Q: What does ML-r²SCAN+rVV10 give for melt-quenched amorphous Si0.66Y0.24Al0.1O1.83 (remark: a learned potential made the glass)?
A: The formation energy is -3.20 eV/atom.

Q: What does ML-r²SCAN+rVV10 give for Bi2ONCl (space group I-4m2)?
A: The mean electron effective mass is 0.29 m_e.

Q: What does ML-r²SCAN+rVV10 with HSE06 band edges give for a Pt(111)/Li2CO3(001) stack?
A: The electron barrier is 5.04 eV.

Task: estimate the ML-DFT-r2SCAN result for hexagonal Au6PdNiLa2Ca2 (space group P-6m2, no. 187).
Answer: formation energy -0.74 eV/atom

Q: What does ML-DFT-r2SCAN give for melt-quenched amorphous As19Ge32S49 (remark: a learned potential made the glass)?
A: The static dielectric constant is 10.6.

Task: estimate the ML-r²SCAN with HSE06 band edges result for a Vac_As center in orthorhombic AgAsS (space group Pnma, no. 62) (at the allowed chemical potentials that minimize its formation energy) (remark: further charges may be stable).
Answer: formation energy with Fermi level in mid gap 1.24 eV

Task: estimate the ML-r²SCAN with HSE06 band edges result for Sn on Bi's site in Bi2TeO6 (space group P21/c) (remark: further charges may be stable).
Answer: transition level above valence band (+1/0) 2.44 eV

Task: estimate the ML-DFT-r2SCAN result for monoclinic TiPbAg3LiO6 (space group C2, no. 5).
Answer: hole mass 1.86 m_e

Q: What does ML-r²SCAN+rVV10 with HSE06 band edges give for tetragonal SnO(001) with a monoclinic TlAsS2(001) overlayer?
A: The valence offset (film less substrate) is -1.09 eV.

Task: estimate the ML-DFT-r2SCAN result for a (001) slab of orthorhombic CuLi4K3O4 (space group Pnma, no. 62).
Answer: surface energy 0.49 J/m2

Q: What does ML-DFT-r2SCAN give for the Ti host with As solute at T = 550 K?
A: The free energy of segregation to grain boundaries is -0.47 eV.

Q: What does ML-DFT-PBEsol give for tetragonal K2Ta5Te2 (space group I4/mmm, no. 139)?
A: The estimated band gap is 0.00 eV.

Task: estimate the ML-r²SCAN+rVV10 result for Cu(001) on Y2SiO5(−111) (X2 oxyorthosilicate structure) (remark: this method failed a lab check).
Answer: work of separation 1.08 J/m²

Q: What does ML-DFT-r2SCAN give for a (221) slab of cubic CuMg (space group Pm-3m, no. 221)?
A: The work function is 3.79 eV.

Task: estimate the ML-DFT-HSE06 result for a Mg_Y center in triclinic Y2SrSi3O10 (space group P-1, no. 2) (remark: further charges may be stable).
Answer: transition level above valence band (0/-1) 0.99 eV

Q: What does ML-DFT-r2SCAN give for a (310) slab of orthorhombic VCa2SbO6 (space group Pna2_1, no. 33)?
A: The ionization energy is 4.93 eV.

Q: What does ML-DFT-r2SCAN give for rhombohedral Ba3Se2O9 (space group R-3c, no. 167)?
A: The mean lattice thermal conductivity with one isotope of each element at 300 K by the Boltzmann equation in r2SCAN is 1.52 W/(m K).

Task: estimate the ML-DFT-r2SCAN result for trigonal Se2MgGe3O9 (space group P31c, no. 159).
Answer: mean lattice thermal conductivity with one isotope of each element at 300 K by the Boltzmann equation in r2SCAN 4.0 W/(m K)

Q: What does ML-DFT-r2SCAN give for orthorhombic AgNi5Sc6 (space group Cmmm, no. 65)?
A: The formation energy is -0.41 eV/atom.

Task: estimate the ML-DFT-HSE06 result for trigonal In3W2As6Se (space group P3m1, no. 156).
Answer: estimated band gap 0.00 eV

Task: estimate the ML model of a dielectric-dependent hybrid + spin-orbit coupling result for Sr0.5Ca0.5Hf0.25Sn0.75O3/Ba0.5Sr0.5Zr0.25Hf0.75O3 (substrate: KTaO3(001)) (remark: this method failed a lab check).
Answer: hole barrier from the first layer into the second -0.26 eV

Q: What does ML-DFT-r2SCAN give for monoclinic FeAg2SiS4 (space group Pc, no. 7) (remark: without LO-TO splitting)?
A: The highest zone-center phonon frequency is 498 cm-1.

Q: What does ML-r²SCAN+rVV10 with HSE06 band edges give for a film of hexagonal Zr2InN(0001) on tetragonal Ba2PbO4(110), fit 3 (remark: this method failed a lab check)?
A: The electron barrier is -0.13 eV.

Q: What does ML-r²SCAN with HSE06 band edges give for CaPb3 on AlGaAs2(110) (remark: this method failed a lab check)?
A: The electron barrier is 1.02 eV.

Q: What does ML-r²SCAN with HSE06's shift give for melt-quenched amorphous In26Mg34S40 (remark: a learned potential made the glass; this method failed a lab check)?
A: The estimated Tauc gap is 1.75 eV.

Q: What does ML-r²SCAN+rVV10 give for triclinic Ni8H11Br7O5 (space group P-1, no. 2)?
A: The formation energy is -0.72 eV/atom.

Q: What does ML-HSE06, on the structure from r²SCAN+U give for Ca3Dy2Zr2SnO12 (space group I41/acd)?
A: The electronic permittivity is 3.50.

Q: What does ML-r²SCAN+rVV10 give for the MnBr2 homobilayer (remark: this method failed a lab check)?
A: The work of separation is 0.195 J/m².

Q: What does ML-DD-RSH-CAM give for a H_i center in monoclinic Ag2Zn4Ti4Ca2O15 (space group P2_1/c, no. 14) (remark: further charges may be stable)?
A: The transition level above valence band (+1/0) is 3.45 eV.

Task: estimate the ML-r²SCAN+rVV10 with HSE06 band edges result for cubic GaP(100) with a cubic PtP2(100) overlayer.
Answer: valence offset (film less substrate) 0.13 eV

Q: What does ML-DFT-r2SCAN give for a (001) slab of tetragonal WScO4Cl (space group P4/nmm, no. 129)?
A: The ionization energy is 8.66 eV.

Q: What does ML-r²SCAN+rVV10 give for an Al(110) contact to Bi2Se3 monolayer?
A: The unrelaxed work of separation is 1.12 J/m².